Note: every value here is a machine-learned estimate of the named method's result; none was calculated or measured. Some random noise has been added.

Checked the surrogate DFT-HSE06 binding energy (positive if they attract) (between neutral defects) for a Sr vacancy defect complexed with a native Ti interstitial in tetragonal strontium titanium oxide (No. 140) and got about 6.9 eV.
The surrogate DFT-HSE06 number for the E_b (positive = bound) for neutral defects of interstitial F next to interstitial Na in diamond cubic Si (Fd-3m) is 1.0 eV.
Within the surrogate DFT-r2SCAN approximation, the minimum segregation energy (interface minus semiconductor interior, at the most favourable site) for the Nb$_3$Ge (A15)/Si (001) interface with interstitial Cl (remark: an idealized interface) takes the value -2.6 eV.
Result for the complex formed by titanium at an interstitial site and a vacant oxygen site in rock-salt MgO, surrogate DFT-HSE06 level, binding energy (positive if they attract) (between neutral defects): about 3.1 eV.
If you need the complex binding energy for neutral pair from neutral constituents (> 0 is attractive) for a zinc atom occupying a hafnium lattice site complexed with vanadium at an interstitial site in hafnium orthosilicate (I41/amd, tetragonal), surrogate DFT-HSE06 gives about 7.2 eV.
Checked the surrogate DFT-HSE06 pair binding energy (neutral defects, positive if bound) for In on Ca's site next to interstitial C in CaF2 (Fm-3m) and got about 5.2 eV.
The table lists the surrogate DFT-r2SCAN best-site segregation energy for an interface between amorphous Sc$_{0.9}$Hf$_{0.1}$O$_{1.55}$ and Si (001) containing one Co atom in an interstitial position (remark: an idealized interface; a learned potential made the glass) as -0.3 eV.
Question: For an interface holding 1.09 ML of H between Tl (0001) and PtSi (011) (remark: this method has passed no lab check, and failed one on pairs that react), what is the relaxed separation work (lower of the values for leaving the impurity on the film or on the substrate) in surrogate r²SCAN+rVV10? Answer: about 0.7 J m⁻².
The surrogate DFT-r2SCAN prediction for the interfacial segregation energy of C on a host lattice site where La (fcc) meets Si (111) (remark: an idealized interface) is about -0.9 eV.
The surrogate r²SCAN+rVV10 result for the relaxed separation energy per unit area of an overlayer of Ga (010) on Y$_2$O$_3$ (110) with 13.9 atoms of H per square nanometre at the buried interface (remark: this method failed a lab check: a work of adhesion's change between two substrates) is about 1.0 J m⁻².
If you need the binding energy of the complex for neutral pair from neutral constituents (positive = bound) for a pair made of a S atom occupying a Si lattice site and a W atom occupying a Ge lattice site in zinc-blende SiGe (chemically ordered alloy), surrogate DFT-HSE06 gives 2.33 eV.
Question: For Pt (111) on tetragonal zirconia-structured HfO$_2$ (101) with 8.9 atoms of Al per square nanometre trapped beneath the film (remark: this method failed a lab check: a work of adhesion's change between two substrates), what is the relaxed work of adhesion in surrogate r²SCAN+rVV10? Answer: 1.9 J m⁻².
